Estimated by a model fitted to DFT

monoclinic HfO2 in P21/c, nearest-neighbour pair of substitutional N on the O site and an extra N atom between lattice sites; ML-HSE06; stabilization energy of the pair in N_O(0) + N_i(+2) → N_O–N_i(+2) 2.49 eV